Machine-learning estimates, not calculations

compound, space group, system, method, remark, result
monoclinic HfO2, -, V_Hf vacancy beside the Hf vacancy, surrogate HSE06, -, binding energy of the neutral pair 1.13 eV
wurtzite GaN, P63mc, C on N's site next to Nb on Ga's site, surrogate HSE06, shallow levels aren't counted, transition level for +1/0 relative to the VBM 2.8 eV
4H-SiC, -, defect pair of a Ge atom occupying a Si lattice site and vanadium in an interstitial position, surrogate HSE06, shallow levels aren't counted, transition level above valence band (+3/+2) 0.55 eV
orthorhombic Si2N2O, -, Al_i^0, ML-HSE06, -, migration barrier 0.73 eV
germanium, -, Cu interstitial paired with an O_i interstitial, estimated HSE06, -, Fermi-level-dependent binding energy at mid-gap 0.25 eV
rutile (TiO2), -, Ca_Ti-Te_O complex, ML-HSE06, -, binding energy (attraction positive) for Ca_Ti(-2) + Te_O(+6) → Ca_Ti–Te_O(+4) 1.16 eV
CuAu-I ordered InGaAs2, P-4m2, "C atom occupying a Ga site next to Si on the Ga site, an ordered alloy", ML-HSE06, -, binding energy for all-neutral constituents -0.24 eV
zinc-blende InP, -, Ga substituting for P next to an In interstitial, ML-HSE06, -, binding energy with the Fermi level at the conduction band's bottom 1.34 eV
SiGe, F-43m, "interstitial Co atoms, q = +1, ordered zinc-blende", ML-r2SCAN, -, migration barrier 0.65 eV
BAs, -, "Cr_i in charge state 0, zinc-blende", surrogate HSE06, -, rate-limiting migration barrier 2.4 eV
c-Si, -, interstitial Na beside a Li interstitial, estimated HSE06, shallow levels aren't counted, ε(+2/0) referenced to the valence band edge 0.98 eV
ZrO2, P42/nmc, "vacancy-mediated Ba_Zr (V_Zr partner), q = -6, tetragonal", ML-estimated r2SCAN, -, migration enthalpy 3.2 eV
rock-salt TiN, -, Zr on N moving with a neighbouring V_N, ML-estimated r2SCAN, -, diffusion barrier 3.7 eV
InGaZnO4, P2/m, "Hf dopant on a Ga site next to an interstitial vanadium atom, an ordered alloy", surrogate HSE06, -, "complex binding energy ((Hf_Ga-vanadium_i)^{2+} from Hf_Ga^{1+} + vanadium_i^{1+}, isolated defects minus complex) -0.14 eV"
zinc-blende ZnS, -, interstitial C atom paired with a vacant Zn site at nearest-neighbour distance, surrogate HSE06, -, binding energy (positive if they attract) (v_Zn(0) + C_i(+2) → v_Zn–C_i(+2)) 2.79 eV
wurtzite ZnO, -, Ti occupying one Zn site with substitutional C on the Zn site as its nearest neighbour, ML-HSE06, shallow levels aren't counted, ε(+2/+1) − E_V 2.18 eV
β-Si3N4, -, magnesium at a silicon site paired with substitutional sulfur on the nitrogen sublattice, estimated HSE06, shallow levels aren't counted, CBM-referenced depth of ε(+1/0) 5.11 eV
α-quartz SiO2, -, C substituting for O in the first coordination shell of substitutional Ca on the Si site, ML-HSE06, shallow levels aren't counted, +2/+1 thermodynamic level below the CBM 5.07 eV
w-AlN, -, Si on N's site next to a vacancy of Al, estimated HSE06, -, neutral binding energy 5.45 eV
zinc-blende GaAs, -, "extra, interstitial hydrogen atom beside carbon at an arsenic site", surrogate HSE06, -, binding energy (positive if they attract) (Fermi level at the valence band's top) 1.36 eV
C, Fd-3m, "Mg atom occupying a C site paired with an extra, interstitial Ni atom", ML-estimated HSE06, -, energy gain upon Mg_C(+1) + Ni_i(+1) → Mg_C–Ni_i(+2) 2.5 eV
Rh, Fm-3m, "vacancy-mediated Sb diffusion, fcc, on Rh's site, paired with a vacancy of Rh", surrogate r2SCAN, -, migration barrier 1.74 eV
molybdenite (MoS2), P63/mmc, F-on-S substitution adjacent to substitutional Ga on the S site, ML-estimated HSE06, shallow levels aren't counted, transition level above valence band (0/-1) 1.02 eV
Al2O3, R-3c, "interstitial Bi diffusion, corundum, charge +2", ML-estimated r2SCAN, -, migration energy 2.33 eV
tetragonal SrTiO3, -, complex of a Mo atom occupying a Sr site and a vacant O site, ML-estimated HSE06, -, reaction energy gain for Mo_Sr(+3) + v_O(+2) → Mo_Sr–v_O(+5) 0.01 eV
2H-WSe2, P63/mmc, Cl_Se-Cr_i pair, ML-HSE06, shallow levels aren't counted, transition level above valence band (+1/0) 1.15 eV
AlAs, -, "C_As bound to a nearest-neighbour As vacancy with charge +2, zinc-blende", ML-predicted r2SCAN, -, migration barrier 2.37 eV
rutile SnO2, -, Hf atom occupying a Sn site paired with Y in place of one Sn atom, ML-HSE06, -, binding energy (positive if they attract) (between neutral defects) 0.36 eV
Y3Al5O12, -, "Se on interstitial sites carrying total charge +2, garnet", surrogate r2SCAN, -, activation energy for migration 1.1 eV
α-quartz GeO2, P3121, first-neighbour pair formed by Zr on the Ge sublattice and an empty Ge lattice site, ML-predicted HSE06, -, binding energy of the pair in charge state -1 2.51 eV
fluorite CaF2, -, S on F's site next to interstitial F, ML-predicted HSE06, shallow levels aren't counted, CBM-referenced depth of ε(+3/+2) 7.97 eV
bromellite (BeO), -, P_Be-V_Be complex, estimated HSE06, -, binding energy of the pair in charge state -1 1.57 eV